Learned estimates of DFT results for known or invented materials (not first-principles results):

Calculations on amorphous Sb32Si10Ga4Te54 with ML-r2SCAN+D3 (remark: a learned potential made the glass) yield an estimated bandgap without tail states of 1.09 eV.

Calculations on amorphous Ge38Ga19Se28Te15 with ML-r2SCAN+D3 (remark: a learned potential made the glass) yield an estimated bandgap without tail states of 1.35 eV.

Calculations on amorphous Se61Ge27Si12 with ML-HSE06 hybrid DFT (remark: a learned potential made the glass) yield an estimated bandgap without tail states of 2.32 eV.

With ML-HSE06 hybrid DFT, we obtain for amorphous S82Ge10Si8 (remark: a learned potential made the glass) an estimated bandgap without tail states of 3.28 eV.

With ML-r2SCAN+D3, we obtain for amorphous As37Si5Se41Te17 (remark: a learned potential made the glass) an estimated bandgap without tail states of 1.49 eV.

With ML-r2SCAN+D3, we obtain for amorphous Se68Sb17S15 (remark: a learned potential made the glass) an estimated bandgap without tail states of 1.23 eV.

With ML-HSE06 hybrid DFT, we obtain for amorphous SiO2-Y2O3 (molar ratio 94.2:5.8) (remark: a learned potential made the glass) an estimated bandgap energy with band tails included of 6.13 eV.

With ML-r2SCAN+D3, we obtain for amorphous Se64Si21Ge15 (remark: a learned potential made the glass) an estimated bandgap without tail states of 2.00 eV.

With ML-HSE06 hybrid DFT, we obtain for amorphous S54Si28Sb10Te8 (remark: a learned potential made the glass) an estimated bandgap without tail states of 2.80 eV.

Calculations on amorphous As9Ga3Te88 with ML-HSE06 hybrid DFT (remark: a learned potential made the glass) yield an estimated bandgap without tail states of 1.14 eV.

Calculations on amorphous As76Y16Ta8 oxynitride with 21% N with ML-r2SCAN meta-GGA (remark: a learned potential made the glass) yield an estimated bandgap energy with band tails included of 2.72 eV.

With ML-HSE06 hybrid DFT, we obtain for amorphous As52Al48 oxynitride with 33% N (remark: a learned potential made the glass) an estimated bandgap energy with band tails included of 3.59 eV.

With ML-r2SCAN meta-GGA, we obtain for amorphous Al0.48Si0.4Sr0.12O1.23N0.27 (remark: a learned potential made the glass) an estimated bandgap energy with band tails included of 3.53 eV.

Calculations on amorphous Si0.91Ti0.09O1.31N0.46 with ML-HSE06 hybrid DFT (remark: a learned potential made the glass) yield an estimated bandgap energy with band tails included of 3.29 eV.

With ML-HSE06 hybrid DFT, we obtain for amorphous Si90Al10 oxynitride with 40% N (remark: a learned potential made the glass) an estimated bandgap energy with band tails included of 4.67 eV.

Calculations on amorphous Si82Sc9Mo6W3 oxynitride with 37% N with ML-r2SCAN meta-GGA (remark: a learned potential made the glass) yield an estimated bandgap energy with band tails included of 2.49 eV.

Calculations on amorphous Si80Y20 oxynitride with 17% N with ML-HSE06 hybrid DFT (remark: a learned potential made the glass) yield an estimated bandgap energy with band tails included of 4.86 eV.

With ML-r2SCAN+D3, we obtain for amorphous As53Se42Ge5 (remark: a learned potential made the glass) an estimated bandgap without tail states of 1.56 eV.

With ML-HSE06 hybrid DFT, we obtain for amorphous Si0.62Ta0.24Al0.14O1.07N0.65 (remark: a learned potential made the glass) an estimated bandgap energy with band tails included of 3.42 eV.

With ML-r2SCAN+D3, we obtain for amorphous S61Si21Ge18 (remark: a learned potential made the glass) an estimated bandgap without tail states of 2.48 eV.

With ML-HSE06 hybrid DFT, we obtain for amorphous As31Ge4Se55S10 (remark: a learned potential made the glass) an estimated bandgap without tail states of 2.30 eV.

Calculations on amorphous La47Sc36Sb17 oxide with ML-HSE06 hybrid DFT (remark: a learned potential made the glass) yield an estimated bandgap energy with band tails included of 4.70 eV.

Calculations on amorphous Si72Al28 oxynitride with 18% N with ML-HSE06 hybrid DFT (remark: a learned potential made the glass) yield an estimated bandgap energy with band tails included of 4.97 eV.

Calculations on amorphous Si0.68Al0.17Ta0.15O1.57N0.28 with ML-r2SCAN meta-GGA (remark: a learned potential made the glass) yield an estimated bandgap energy with band tails included of 2.94 eV.